Neural-network predictions for known or invented materials (not simulated directly):

Calculations on a (01-13) slab of MgRh2Ge2 [P-3m1, trigonal] with ML-r2SCAN meta-GGA yield a γ_surf of 1.13 J/m2.
With ML-r²SCAN+rVV10, we obtain for a (100) slab of C18H12 [P21/c, monoclinic] a γ_surf of 0.11 J/m2.
Calculations on a (301) slab of Nb2O4 [Im-3, cubic] with ML-r²SCAN+rVV10 yield a γ_surf of 1.35 J/m2.
Calculations on the (210) surface of Cu8Mg4Ge4Te15Cl [Cm] with ML-r2SCAN meta-GGA yield a γ_surf of 0.35 J/m2.